Predictions of a model fitted to DFT (not first-principles results):

| Compound | Method | Remark | Interfacial cleavage energy [J/m^2] |
|---|---|---|---|
| Bi(0001) on Ta-terminated Ta2N(0001) | ML-r²SCAN+rVV10 | this method failed a lab check | 2.0 |
| Ti(0001) on N-ended Ta2N(0001) (ε-Fe2N structure) | ML-r²SCAN+rVV10 | this method failed a lab check | 5.8 |